Properties predicted by machine learning for real and hypothetical materials

ML-DFT (r2SCAN) run on amorphous S89Sc11 oxynitride with 7% N (remark: a learned potential made the glass) finished: estimated gap with tail states = 3.61 eV
ML-hybrid DFT (HSE06) run on glassy antimony-tellurium-sulfur (18 at.% Sb, 7 at.% Te and 75 at.% S) (remark: a learned potential made the glass) finished: estimated gap without tail states = 1.93 eV